ML-r²SCAN predicts that GaFe₃Mo₃Ru intermetallic (space group Amm2) has a plasma frequency of 2.29 eV.